Predictions of a model fitted to DFT for known or invented materials (not calculations).

Formula  Symmetry  Functional  Remark  Result
Al0.75Ga0.25As0.4375P0.5625/In0.0625Al0.9375P on In0.75Al0.25P(001)  -  ML-HSE06 with spin–orbit coupling  this method failed a lab check  electron barrier from the first layer into the second -0.2 eV
Li₃Ca₂F₇  #1  ML-r²SCAN  -  energy of formation -3.6 eV per atom
Ba2Mo4Se3  P-3m1  ML-r2SCAN+D4  -  bulk modulus 64 GPa
Ga2TeS2  C2/c  ML-r²SCAN  -  mean electron mass 0.4 electron masses